Rough figures, taken from calculations and perturbed at random

{"compound": "monoclinic HfO2", "space_group": "P21/c", "system": "Al on Hf's site next to S on O's site", "method": "approximate HSE06", "remark": "a level of Al_Hf–S_O may be missing", "binding energy (positive if they attract) (Fermi level at the conduction band's bottom) [eV]": 1.56}